lanthanum copper germanide (LaCu4Ge2) in Cmmm, orthorhombic, (4 0 1) surface plane
functional: ML-r2SCAN meta-GGA
work function: 3.91 eV

(2 1 1)-oriented intermetallic Tb4IrIn surface in F-43m, cubic
functional: ML-r2SCAN meta-GGA
work function: 3.18 eV

magnesium zirconium indium nitride (MgZr4InN2) in P-6m2, hexagonal, (11-24) surface plane
functional: ML-r2SCAN meta-GGA
work function: 3.54 eV

Zr6PtIn in Pm-3, (201) surface
functional: ML-r2SCAN meta-GGA
work function: 3.75 eV

titanium niobium phosphide (TiNbP2) in P-3m1, trigonal, (10-10) surface plane
functional: ML-r2SCAN meta-GGA
work function: 4.60 eV

Cr2IrPtVSi in P21/m, (10-1) surface
functional: ML-r2SCAN meta-GGA
work function: 4.33 eV

lanthanum platinum antimonide (LaPtSb2) in Immm, orthorhombic, (1 0 5) surface plane
functional: ML-r2SCAN meta-GGA
work function: 3.87 eV

(2 1 0)-oriented intermetallic PrZn3 surface in Fm-3m, cubic
functional: ML-DFT (PBEsol)
work function: 3.53 eV